{"formula": "Na6TbN3", "sg": "Pm", "xc": "ML-r²SCAN + spin-orbit coupling", "remark": "4f levels left out", "r²SCAN bandgap including SOC [eV]": 0.81}
{"formula": "LaAlCu₂Te₂S₂", "sg": "#14", "xc": "ML-r²SCAN + spin-orbit coupling", "r²SCAN bandgap including SOC [eV]": 0.91}
{"formula": "PaTe₂I", "sg": "#59", "xc": "ML-r²SCAN + spin-orbit coupling", "r²SCAN bandgap including SOC [eV]": 0.19}
{"formula": "SrBiBTe₄", "sg": "#12", "xc": "ML-r²SCAN + spin-orbit coupling", "r²SCAN bandgap including SOC [eV]": 0.65}
{"formula": "Cs2FeBr3F", "sg": "Amm2", "xc": "ML-r²SCAN + spin-orbit coupling", "r²SCAN bandgap including SOC [eV]": 1.89}
{"formula": "LiTi₂O₄", "sg": "#10", "xc": "ML-r²SCAN + spin-orbit coupling", "r²SCAN bandgap including SOC [eV]": 0.38}
{"formula": "CaIrSbH6", "sg": "F-43m", "xc": "ML-r²SCAN + spin-orbit coupling", "r²SCAN bandgap including SOC [eV]": 1.83}
{"formula": "Sr9Ca3In4Au4O24", "sg": "Pc", "xc": "ML-r²SCAN + spin-orbit coupling", "r²SCAN bandgap including SOC [eV]": 2.11}
{"formula": "AgBi₂S₃F", "sg": "#11", "xc": "ML-r²SCAN + spin-orbit coupling", "r²SCAN bandgap including SOC [eV]": 0.78}
{"formula": "CuZn₈H₁₆Se₄Br", "sg": "#79", "xc": "ML-r²SCAN + spin-orbit coupling", "r²SCAN bandgap including SOC [eV]": 1.83}
{"formula": "LiCdAlMo₃O₁₂", "sg": "#2", "xc": "ML-r²SCAN + spin-orbit coupling", "r²SCAN bandgap including SOC [eV]": 3.85}
{"formula": "LiHg₂SbS₄", "sg": "#121", "xc": "ML-r²SCAN + spin-orbit coupling", "r²SCAN bandgap including SOC [eV]": 1.07}
{"formula": "N₈H₅ClO₃", "sg": "#14", "xc": "ML-r²SCAN + spin-orbit coupling", "r²SCAN bandgap including SOC [eV]": 4.19}
{"formula": "GaPSe4", "sg": "P222", "xc": "ML-r²SCAN + spin-orbit coupling", "r²SCAN bandgap including SOC [eV]": 1.71}
{"formula": "C12H12CdO6", "sg": "Pbcn", "xc": "ML-r²SCAN + spin-orbit coupling", "r²SCAN bandgap including SOC [eV]": 2.97}
{"formula": "CH₄AgClN₂Se", "sg": "#61", "xc": "ML-r²SCAN + spin-orbit coupling", "r²SCAN bandgap including SOC [eV]": 2.68}
{"formula": "Ga₁₂H₁₀N₂S₆", "sg": "#2", "xc": "ML-r²SCAN + spin-orbit coupling", "r²SCAN bandgap including SOC [eV]": 2.56}
{"formula": "Cd2(PO4)F", "sg": "C2/c", "xc": "ML-r²SCAN + spin-orbit coupling", "r²SCAN bandgap including SOC [eV]": 3.14}
{"formula": "Zn₂Pd(PO₄)₂", "sg": "#12", "xc": "ML-r²SCAN + spin-orbit coupling", "r²SCAN bandgap including SOC [eV]": 1.76}
{"formula": "BeCa2(PO4)2", "sg": "P-3m1", "xc": "ML-r²SCAN + spin-orbit coupling", "r²SCAN bandgap including SOC [eV]": 6.18}
{"formula": "C₁₂H₉BrF₂N₂O₄", "sg": "#123", "xc": "ML-r²SCAN + spin-orbit coupling", "r²SCAN bandgap including SOC [eV]": 2.73}
{"formula": "NaY(SeO₃)₂", "sg": "#33", "xc": "ML-r²SCAN + spin-orbit coupling", "r²SCAN bandgap including SOC [eV]": 4.67}
{"formula": "NaBC₆H₃F₅", "sg": "#4", "xc": "ML-r²SCAN + spin-orbit coupling", "r²SCAN bandgap including SOC [eV]": 4.05}
{"formula": "C₁₆H₁₈Br₂N₂Ti", "sg": "#11", "xc": "ML-r²SCAN + spin-orbit coupling", "r²SCAN bandgap including SOC [eV]": 2.28}
{"formula": "C₁₃H₁₁Mn₂NO", "sg": "#2", "xc": "ML-r²SCAN + spin-orbit coupling", "r²SCAN bandgap including SOC [eV]": 2.51}
{"formula": "PbCd₂Cl₆", "sg": "#162", "xc": "ML-r²SCAN + spin-orbit coupling", "r²SCAN bandgap including SOC [eV]": 3.37}
{"formula": "Ba3Sr9Sb4As4", "sg": "P1", "xc": "ML-r²SCAN + spin-orbit coupling", "r²SCAN bandgap including SOC [eV]": 1.23}
{"formula": "Ca6Sc2Al4O15", "sg": "P2/c", "xc": "ML-r²SCAN + spin-orbit coupling", "r²SCAN bandgap including SOC [eV]": 4.79}
{"formula": "ZnAs₄O₁₁", "sg": "#14", "xc": "ML-r²SCAN + spin-orbit coupling", "r²SCAN bandgap including SOC [eV]": 2.07}
{"formula": "Pb₂MnI₆", "sg": "#166", "xc": "ML-r²SCAN + spin-orbit coupling", "r²SCAN bandgap including SOC [eV]": 1.92}
{"formula": "KTlSiTe₂S", "sg": "#12", "xc": "ML-r²SCAN + spin-orbit coupling", "r²SCAN bandgap including SOC [eV]": 1.64}
{"formula": "Li₂SnSiS₄", "sg": "#121", "xc": "ML-r²SCAN + spin-orbit coupling", "r²SCAN bandgap including SOC [eV]": 2.01}